Estimated by a model fitted to DFT

cubic Laves phase NdPt2 (100)/tetragonal SrO2 (001) by ML-estimated r²SCAN+rVV10 (remark: this method failed a lab check: work of separation) → work of separation 1.94 J/m²
P4/mmm TiAl(110) on Cmcm NiB(111) by ML-estimated r²SCAN+rVV10 → work of separation 3.56 J/m²
L12 ThRh3 (100)/CsCl-type HoMg (100) by ML-estimated r²SCAN+rVV10 → work of separation 4.21 J/m²
cubic YIr2 (110)/orthorhombic Ca2Ga2O5 (010) by ML-estimated r²SCAN+rVV10 (remark: this method failed a lab check: work of separation) → work of separation 2.83 J/m²
P63/mmc PdTe(0001) on P6/mmm ThNi2(10-10) by ML-estimated r²SCAN+rVV10 → work of separation 3.6 J/m²
face-centered cubic Ni (110)/fcc Cu (111) by ML-estimated r²SCAN+rVV10 → work of separation 3.48 J/m²
hexagonal ZnO (10-10)/polar orthorhombic ZrO2 (100) by ML-estimated r²SCAN+rVV10 → work of separation 1.59 J/m²
hexagonal MoTe2 (0001)/TiO2 (110) (P42/mnm) by ML-estimated r²SCAN+rVV10 → work of separation 0.29 J/m²